Estimates for ideal, clean interfaces

surrogate r2SCAN+rVV10 gives TiAl(101) on top of PdCoO2(01-15) a work of separation of 4.1 J/m².
surrogate r2SCAN+rVV10 predicts that V3Ge(111) on top of Mo3Ge(111) has a work of separation of 5.2 J/m².
surrogate r2SCAN+rVV10 predicts that K2S3(110) on top of GaSb(110) has a work of separation of 0.3 J/m².
surrogate r2SCAN+rVV10 gives PtSn(10-11) on top of ZrIr3(100) a work of separation of 3.6 J/m².
surrogate r2SCAN+rVV10 predicts that GeO2(100) (rutile structure) covered by Pd(111) (remark: this method failed a lab check: a work of adhesion's change between two substrates) has a work of separation of 0.7 J/m².
surrogate r2SCAN+rVV10 predicts that LuRh2(111) on top of Al4CO4(110) (remark: this method failed a lab check: work of separation) has a work of separation of 2.2 J/m².
surrogate r2SCAN+rVV10 predicts that LuIr2(100) on top of LiZn(111) has a work of separation of 2.9 J/m².
surrogate r2SCAN+rVV10 predicts that Ti5Te4(110) on top of CaTi2O4(001) has a work of separation of 0.9 J/m².
surrogate r2SCAN+rVV10 predicts that P4/nmm CuMnAs(100) on Pmn21 Ag3PS4(010) (remark: this method failed a lab check: work of separation) has a work of separation of 1.5 J/m².
surrogate r2SCAN+rVV10 predicts that Cmc21 Sr2Nb2O7(010) on P63/mmc YSF(10-10) has a work of separation of 0.5 J/m².
surrogate r2SCAN+rVV10 gives Ga(111) on top of VB(001) a work of separation of 4 J/m².
surrogate r2SCAN+rVV10 gives P4/nmm InBi(102) on Cmcm Fe3Al2Si4(010) a work of separation of 1.7 J/m².